1. CePd7Ga4 (P-1), (-121) surface: ML-r2SCAN meta-GGA γ_surf 1.2 J/m^2